Estimated by a model fitted to DFT

Q: What does ML-HSE06 give for Al on Ga's site next to a vacancy of As in CuAu-type InGaAs2 (an ordered alloy)?
A: The energy released by the reaction Al_Ga(0) + v_As(+1) → Al_Ga–v_As(+1) is 0.06 eV.

Task: estimate the ML-estimated HSE06 result for the first-neighbour pair formed by an extra Na atom between lattice sites and a single Hf vacancy in monoclinic HfO2.
Answer: neutral binding energy 5.92 eV

Task: estimate the estimated HSE06 result for the C_O-Li_Si complex in quartz (SiO2) (P3221).
Answer: binding energy (positive if they attract) (C_O(0) + Li_Si(-1) → C_O–Li_Si(-1)) 4.97 eV

Q: What does estimated HSE06 give for Fe on Sn's site next to a vacancy of O in rutile SnO2 (P42/mnm) (remark: shallow levels aren't counted)?
A: The +3/+2 charge-state transition energy above the VBM is 0.09 eV.

Q: What does surrogate HSE06 give for one Mg atom in place of a host Si atom immediately neighbouring C occupying one N site in β-Si3N4 (P63/m) (remark: shallow levels aren't counted)?
A: The -1/-2 transition level relative to the CBM (downward) is 3.07 eV.

Q: What does estimated HSE06 give for Ge on Si's site next to La on Zr's site in zircon (ZrSiO4) (remark: shallow levels aren't counted)?
A: The (+1/0) level measured from the valence band maximum is 0.14 eV.

Q: What does surrogate r2SCAN give for Zn in interstitial configuration in the +2 charge state in ZrO2 (P42/nmc) (tetragonal)?
A: The migration barrier is 1.73 eV.

Task: estimate the ML-predicted HSE06 result for sodium at a magnesium site next to strontium at a magnesium site in rock-salt MgO.
Answer: association energy for Na_Mg(0) + Sr_Mg(0) → Na_Mg–Sr_Mg(0) 0.4 eV

Q: What does surrogate r2SCAN give for Te(O) diffusing via V(O) [0] in Y2O3 (Ia-3) (bixbyite)?
A: The migration barrier is 2.91 eV.

Q: What does estimated HSE06 give for the C_Al-Li_i complex in α-Al2O3?
A: The binding energy (attraction positive) for C_Al(+2) + Li_i(+1) → C_Al–Li_i(+3) is 0.07 eV.

Q: What does surrogate HSE06 give for Y substituting for Ga paired with interstitial N in wurtzite GaN (P63mc)?
A: The neutral-state association energy is 0.32 eV.

Task: estimate the ML-predicted HSE06 result for Ca on Ge's site next to W on Ge's site in quartz-type GeO2.
Answer: charge-conserving binding energy for Ca_Ge(0) + W_Ge(+2) → Ca_Ge–W_Ge(+2) 1.1 eV